Estimated by a model fitted to DFT

[ML-predicted r²SCAN+rVV10] Pm-3m YPd3(100) on R-3m Sr3V2O8(0001) (remark: this method failed a lab check: work of separation): W_sep = 1.12 J m-2
[ML-predicted r²SCAN+rVV10] orthorhombic Cu3AsS4(010) on a t-HfO2(101) substrate: W_sep = 0.8 J m-2
[ML-predicted r²SCAN+rVV10] ThO2(111) (fluorite type)/Mg(0001) interface (remark: this method failed a lab check: a work of adhesion's change between two substrates): W_sep = 0.54 J m-2
[ML-predicted r²SCAN+rVV10] Immm Na2PtO2(001) on P42/nmc ZrO2(100): W_sep = 1.02 J m-2
[ML-predicted r²SCAN+rVV10] P63/mmc Ti3Al(0001) on Pm-3m YPd3(111): W_sep = 3.92 J m-2
[ML-predicted r²SCAN+rVV10] AlB2-type ThNi2(0001) on a rhombohedral KTbS2(0001) substrate (remark: this method failed a lab check: work of separation): W_sep = 0.51 J m-2
[ML-predicted r²SCAN+rVV10] orthorhombic ScAlN2(100) [wurtzite (11-20)] on a rhombohedral Ba3As2O8(0001) substrate: W_sep = 0.91 J m-2
[ML-predicted r²SCAN+rVV10] rhombohedral IrF3(01-12) on an orthorhombic FeP2(010) substrate: W_sep = 2.45 J m-2